Values estimated by a neural network for real and hypothetical materials (not first-principles results):

We ran ML-HSE06 on a learned potential's paths on vacancy-mediated La self-diffusion in LaSb5Si3 in P212121 (ion charge: 3, path: the easiest) and found that its migration barrier is 2.00 eV.

We ran ML-HSE06 hybrid DFT on Nb2NiO6(001) in C2/m (from the bulk band edges) and found that its ionization energy is 7.29 eV.

We ran ML-r²SCAN+rVV10 on BiCl3 in Pnma and found that its mean electron mass is 1.20 m_e.

When the Au(001)–Sn-terminated 211 MAX-structured Zr2SnC(0001) interface is calculated with ML-r²SCAN+rVV10 (remark: this method failed a lab check), the work of separation is 2.51 J/m².

When SrBi2Ta2O9(110) (Cmc21)/SrN2O6(100) (Pa-3) is calculated with ML-r²SCAN+rVV10 (remark: this method failed a lab check), the work of separation is 0.63 J/m².

When LaTaO4(001) (P21/c)/ZnPdF6(01-12) (R-3) is calculated with ML-r²SCAN+rVV10 (remark: this method failed a lab check), the work of separation is 0.90 J/m².

When Si–Na–La–O–N glass (27.4 at.% Si, 9.7 at.% Na, 5.1 at.% La, 38.7 at.% O and 19.1 at.% N) is calculated with ML-r²SCAN+rVV10 (remark: a learned potential made the glass), the Young's modulus is 91 GPa.

We ran ML-HSE06 hybrid DFT on N on the S site in CuPt2S4 in P2/m (remark: further charges may be stable) and found that its transition level above valence band (0/-1) is 0.14 eV.

When R-3c Ga2O3(01-12) on Fd-3m Ge(110), fit 2 is calculated with ML-r²SCAN+rVV10 with HSE06 band edges, the valence offset (film less substrate) is -3.97 eV.

When F7KRh2 in P2/m is calculated with ML-r²SCAN+U, the hole mass is 7.5 m_e.

We ran an ML model of the study of a defect (r²SCAN+rVV10, against HSE06's band edges) on a Li interstitial in Ge7SnTe8 in R3m (remark: further charges may be stable) and found that its defect's formation energy in mid-gap, under the growth that favours it is 1.25 eV.

When Ta16.1Si9Sr8.4O66.6 glass is calculated with ML-r²SCAN+rVV10 (remark: a learned potential made the glass), the density is 5.73 g/cm³.

When amorphous P9Si8As5Se78 is calculated with ML-r2SCAN meta-GGA (remark: a learned potential made the glass), the static dielectric constant is 8.5.

When a stack of two HfTeS4 monolayers is calculated with ML-r²SCAN+rVV10 (remark: this method failed a lab check), the work of separation is 0.256 J/m².

We ran ML-r²SCAN+rVV10 on the Ta(111)/monolayer SnSe contact and found that its unrelaxed work of separation is 4.92 J/m².

We ran ML-r2SCAN meta-GGA on Au6Ca5Ge4Zn4 in P-4m2 and found that its plasma frequency is 4.00 eV.

When amorphous In54Si35Y11 oxide is calculated with ML-HSE06 hybrid DFT (remark: a learned potential made the glass), the predicted gap with tail states is 4.24 eV.

We ran ML-HSE06+SOC on GaAs0.9375P0.0625/Al0.5625Ga0.4375As on In0.25Ga0.75As(001) (remark: this method failed a lab check) and found that its hole barrier from the first layer into the second is 0.32 eV.

When Cl4CsGeRb(001) in I4mm is calculated with ML-r²SCAN+rVV10, the ionization energy is 4.46 eV.

When the SrZrO3/SrTi0.5Hf0.5O3 heterojunction, (001) orientation, at the in-plane lattice constant of AgTaO3 is calculated with an ML model of a dielectric-dependent hybrid+SOC (remark: this method failed a lab check), the hole barrier from the first layer into the second is -0.25 eV.

We ran ML-r2SCAN meta-GGA on Al–Si–Sc–O–N glass (25.6 at.% Al, 11.1 at.% Si, 4.5 at.% Sc, 41.1 at.% O and 17.6 at.% N) (remark: a learned potential made the glass) and found that its formation energy is -2.51 eV/atom.

When a neutral N vacancy defect in AlInN in P4/nmm (N-rich growth conditions) is calculated with ML-r2SCAN meta-GGA, the defect formation energy is 2.88 eV.

When AlF3K in P1 is calculated with ML-HSE06 hybrid DFT, the electronic permittivity is 2.17.

We ran ML-r²SCAN+rVV10 on GeAsTeSe glass (atomic ratio Ge:As:Te:Se = 46:18:25:11) (remark: a learned potential made the glass) and found that its Young's modulus is 34.2 GPa.